Rb$_2$BeSiS$_4$ [#15] / ML-DFT-HSE06 / estimated band gap E$_g$ 4.13 eV
Cs$_4$Ca$_3$P$_2$Se$_2$ [#66] / ML-HSE06+D3 / estimated band gap E$_g$ 2.36 eV
Cu2HgSnTe2Se2 [C2] / ML-HSE06+D3 / estimated band gap E$_g$ 0.37 eV
(NF$_3$)(CF$_4$) [#160] / ML-DFT-HSE06 / estimated band gap E$_g$ 9.58 eV
C$_9$H$_{12}$N$_2$O$_7$S [#2] / ML-DFT-HSE06 / estimated band gap E$_g$ 3.86 eV
Zn$_7$Sb$_2$O$_{12}$ [#15] / ML-DFT-HSE06 / estimated band gap E$_g$ 2.76 eV
BaZrN$_2$ [#122] / ML-DFT-HSE06 / estimated band gap E$_g$ 3.05 eV
NaLi3Be3O5 [C2/m] / ML-DFT-HSE06 / estimated band gap E$_g$ 6.74 eV
K$_{12}$Hg$_{11}$PdSb$_{12}$Se$_{36}$ [#8] / ML-HSEsol / estimated band gap E$_g$ 1.36 eV
RaGaAtO$_6$ [#149] / ML-G0W0 with spin-orbit coupling / estimated band gap E$_g$ 3.16 eV
ZrTi4WO13 [C2/m] / ML-DFT-HSE06 / estimated band gap E$_g$ 3.34 eV
SrCaTa$_2$N$_2$O$_4$ [#109] / ML-DFT-HSE06 / estimated band gap E$_g$ 2.04 eV